Values estimated by a neural network for materials that may not exist.

ML-r²SCAN predicts that tetragonal barium iridium oxide (Ba₂IrO₄) [I4₁/acd, No. 142] has an αV/3 at room temperature of 10.7 10⁻⁶/K.
ML-r²SCAN, quasi-harmonic to first order predicts that hexagonal calcium nickel germanide (CaNi₆Ge₄) [P6̄m2, No. 187] has a r²SCAN orientation-averaged coefficient of linear thermal expansion at room temperature of 13.0 10⁻⁶/K.
ML-r²SCAN predicts that monoclinic nickel tin oxide (NiSn₂O₅) [P2₁/m, No. 11] has an αV/3 at room temperature of 5.7 10⁻⁶/K.
ML-r²SCAN predicts that hexagonal C1 N3 Sn4 Ta8 [P6₃/mmc, No. 194] has an αV/3 at room temperature of 8.0 10⁻⁶/K.
ML-r²SCAN, quasi-harmonic to first order predicts that rhombohedral Sr₃Pd₄ intermetallic [R3̄, No. 148] has a r²SCAN orientation-averaged coefficient of linear thermal expansion at room temperature of 15.8 10⁻⁶/K.
ML-r²SCAN predicts that tetragonal potassium cobalt nitride (K₂CoN) [I4/mcm, No. 140] has an αV/3 at room temperature of 23.3 10⁻⁶/K.
ML-r²SCAN, quasi-harmonic to first order predicts that monoclinic titanium vanadium carbide (Ti₂V₃C₄) [C2/m, No. 12] has a r²SCAN orientation-averaged coefficient of linear thermal expansion at room temperature of 5.6 10⁻⁶/K.
ML-r²SCAN, quasi-harmonic to first order predicts that hexagonal nickel tantalum sulfide (NiTa₄S₈) [P6₃/mmc, No. 194] has a r²SCAN orientation-averaged coefficient of linear thermal expansion at room temperature of 10.3 10⁻⁶/K.
ML-r²SCAN+rVV10, quasi-harmonic to first order gives rhombohedral O9 Si4 [R3̄, No. 148] a r²SCAN orientation-averaged coefficient of linear thermal expansion at room temperature of 3.4 10⁻⁶/K.
ML-r²SCAN, quasi-harmonic to first order predicts that Rh2PtAl3 [P4/mmm] has a r²SCAN orientation-averaged coefficient of linear thermal expansion at room temperature of 9.6 10⁻⁶/K.
ML-r²SCAN gives cubic Ge1 O8 Zr3 [P4̄3m, No. 215] an αV/3 at room temperature of 6.2 10⁻⁶/K.
ML-r²SCAN, quasi-harmonic to first order gives CoCu4RhAu4 [Imm2] a r²SCAN orientation-averaged coefficient of linear thermal expansion at room temperature of 14.7 10⁻⁶/K.
ML-r²SCAN+rVV10 predicts that rhombohedral Nb₄CH₃S₈ [R3m, No. 160] has an αV/3 at room temperature of 10.0 10⁻⁶/K.
ML-r²SCAN, quasi-harmonic to first order gives tetragonal Al1 In1 P1 Sb1 [P4₁2₁2, No. 92] a r²SCAN orientation-averaged coefficient of linear thermal expansion at room temperature of 5.0 10⁻⁶/K.
ML-r²SCAN, quasi-harmonic to first order predicts that Sr4La2Zn3Cu3 [P1] has a r²SCAN orientation-averaged coefficient of linear thermal expansion at room temperature of 16.9 10⁻⁶/K.
ML-r²SCAN, quasi-harmonic to first order gives hexagonal gadolinium yttrium scandium oxide (GdYSc₁₄O₂₄) [P6̄, No. 174] a r²SCAN orientation-averaged coefficient of linear thermal expansion at room temperature of 8.2 10⁻⁶/K.
ML-r²SCAN, quasi-harmonic to first order gives tetragonal Eu₄Ir intermetallic [I4₁/amd, No. 141] a r²SCAN orientation-averaged coefficient of linear thermal expansion at room temperature of 14.5 10⁻⁶/K.
ML-r²SCAN+rVV10 predicts that rhombohedral magnesium aluminum molybdenum sulfide (Mg₂Al₃MoS₈) [R3̄m, No. 166] has an αV/3 at room temperature of 6.3 10⁻⁶/K.
ML-r²SCAN gives Hf11In3MoN19 [C2] an αV/3 at room temperature of 6.3 10⁻⁶/K.
ML-r²SCAN gives orthorhombic ErZnCd₃ intermetallic [Imma, No. 74] an αV/3 at room temperature of 18.1 10⁻⁶/K.
ML-r²SCAN, quasi-harmonic to first order gives monoclinic VWMo intermetallic [Cm, No. 8] a r²SCAN orientation-averaged coefficient of linear thermal expansion at room temperature of 5.4 10⁻⁶/K.
ML-r²SCAN gives hexagonal rhodium silicide (Rh₂Si₅) [P6₃/mmc, No. 194] an αV/3 at room temperature of 8.6 10⁻⁶/K.
ML-r²SCAN predicts that cubic nickel gallium boride (Ni₂₁Ga₂B₆) [Fm3̄m, No. 225] has an αV/3 at room temperature of 10.5 10⁻⁶/K.
ML-r²SCAN, quasi-harmonic to first order predicts that monoclinic Ba2 Lu3 Nb3 O32 Zr6 [C2, No. 5] has a r²SCAN orientation-averaged coefficient of linear thermal expansion at room temperature of 6.0 10⁻⁶/K.